Machine-learning estimates for real and hypothetical materials (not calculations)

We ran ML-DFT-r2SCAN on monoclinic HfAl2Ca3O8 (P2_1, #4) and found that its Debye temperature is 574 K.